Estimates from a network trained on simulations for possibly hypothetical materials (not simulated directly):

We ran ML-r2SCAN on a-SiO2 with a FeZn metal gate (remark: a learned potential made the glass; this method failed a lab check) and found that its effective gate work function φ_m,eff is 3.90 eV.
We ran ML-r2SCAN, quasi-harmonic to first order on B2TiO5 in Cmcm and found that its average linear CTE at 300 K (r2SCAN) is 5.4 ppm/°C.
We ran ML-r2SCAN on potassium in titanium at 600 K and found that its grain-boundary segregation free energy ΔG_seg is -0.52 eV.
We ran ML-r2SCAN on an isolated Sn solute atom in bcc calcium and found that its solution energy relative to the elemental solute is -1.38 eV.
We ran ML-r2SCAN+rVV10 with HSE06 band edges on a t-ZrO2(001)/SrMg2As2(0001) stack and found that its valence band offset (ZrO2 relative to SrMg2As2) is -4.33 eV.
When VZn2SnGeO10 in P1 is calculated with ML-HSE06, the ion-clamped dielectric constant is 3.84.
We ran ML-r2SCAN+rVV10 with HSE06 band edges on magnesium germanide (110) contacted by Ta4AlC3(0001) (remark: this method failed a lab check) and found that its φ_Bn is -0.08 eV.
We ran ML-r2SCAN+rVV10 on monolayer indium monoselenide supported on cadmium(10-10) and found that its unrelaxed interfacial cleavage energy is 0.34 J/m^2.
We ran ML-r2SCAN+rVV10 on strontium holmium telluride (SrHo2Te4) in R-3m and found that its bulk modulus B is 29.3 GPa.
We ran an ML model of a learned potential on amorphous Sb22Sn23Ga8Se47 and found that its ρ is 5.39 g/cm³.
We ran ML-r2SCAN and r2SCAN+rVV10 on Sn2TeSe6 in C2/m and found that its ion-clamped dielectric constant is 12.7.
When PdAg2As4Se6S2 in Ima2 is calculated with ML-r2SCAN+rVV10, the isotropic average of the lattice thermal conductivity tensor at 300 K without isotopic disorder (phonon Boltzmann equation, r2SCAN meta-GGA) is 0.50 W/(m K).